crystal  space group  functional  resistivity at 300 K [μΩ cm]
Mo2Be3  I4/mmm  ML-DFT-r2SCAN  16